## amorphous titanium aluminum silicon oxide (Ti₀.₅₆Al₀.₂₃Si₀.₂₁O₁.₈₈₅)
ML-r2SCAN with HSE06's shift results
remark: a learned potential made the glass; this method failed a lab check
predicted Tauc band gap: 4.24 eV

## amorphous Co55La45 oxynitride with 27% N
ML-r2SCAN with HSE06's shift results
remark: a learned potential made the glass; this method failed a lab check
predicted Tauc band gap: 3.25 eV